Machine-learning estimates (not calculations).

Task: estimate the ML-DFT-PBEsol result for the (110) surface of Zr2ReIn2 [I4/mmm, No. 139].
Answer: work function 4.24 eV

Task: estimate the ML-r2SCAN+rVV10 result for monolayer GeS supported on Cu(110).
Answer: unrelaxed work of separation 1.72 J/m²

Q: What does ML-DFT-PBEsol give for LiTi4N5 [I4/m]?
A: The bulk modulus is 267 GPa.

Q: What does ML-HSE06 with spin–orbit coupling give for InGaAs (In content 93.75%)/AlGaAs (Al content 18.75%) (substrate: InP(001)) (remark: this method failed a lab check)?
A: The electron barrier from the first layer into the second is 0.53 eV.